Learned estimates of DFT results for possibly hypothetical materials (not simulated directly).

crystal & method & remark & formation energy E_f [eV atom⁻¹] \\
\hline
amorphous Pb13S87 & ML-r2SCAN+rVV10 & a learned potential made the glass & 0.03 \\
a-Te62Si20As18 & ML-r2SCAN+rVV10 & a learned potential made the glass & 0.06 \\